YTi7O12 [Im-3, no. 204], 300 K
functional: ML-r2SCAN meta-GGA
k_L (no isotope scattering): 4.2 W/(m K)

SrLaFeRuO6 [Pc], at 300 K
functional: ML-r2SCAN meta-GGA
k_L (no isotope scattering): 3.5 W/(m K)

UCoSn [F-43m, no. 216], temperature: 300
functional: ML-r2SCAN+rVV10
direction-averaged phonon thermal conductivity of the isotopically pure crystal at 300 K from the Boltzmann transport equation with r2SCAN: 11.4 W/(m K)

LiAlSe2 [Pna21, no. 33]
functional: ML-r2SCAN meta-GGA
direction-averaged phonon thermal conductivity of the isotopically pure crystal at 300 K from the Boltzmann transport equation with r2SCAN: 9.5 W/(m K)

TbYO3 [Pnma, no. 62], 300 K
functional: ML-r2SCAN meta-GGA
k_L (no isotope scattering): 1.69 W/(m K)

Bi4Te3Se3 [R3m, no. 160]
functional: ML-r2SCAN+rVV10
direction-averaged phonon thermal conductivity of the isotopically pure crystal at 300 K from the Boltzmann transport equation with r2SCAN: 1.58 W/(m K)

CsNa2BSe3 [Pmmn, no. 59]
functional: ML-r2SCAN meta-GGA
direction-averaged phonon thermal conductivity of the isotopically pure crystal at 300 K from the Boltzmann transport equation with r2SCAN: 0.55 W/(m K)

Mg2GeTe4 [I-42m, no. 121], 300 K
functional: ML-r2SCAN+rVV10
k_L (no isotope scattering): 2.77 W/(m K)

TiVRhGa [F-43m, no. 216], temperature: 300
functional: ML-r2SCAN meta-GGA
direction-averaged phonon thermal conductivity of the isotopically pure crystal at 300 K from the Boltzmann transport equation with r2SCAN: 14.3 W/(m K)

BaInAgTeSe [P42/nnm, no. 134], temperature: 300
functional: ML-r2SCAN meta-GGA
direction-averaged phonon thermal conductivity of the isotopically pure crystal at 300 K from the Boltzmann transport equation with r2SCAN: 0.53 W/(m K)

VSe4 [C2/c, no. 15], 300 K
functional: ML-r2SCAN+rVV10
k_L (no isotope scattering): 3.07 W/(m K)

M'-DyTaO4, 300 K
functional: ML-r2SCAN meta-GGA
k_L (no isotope scattering): 7.1 W/(m K)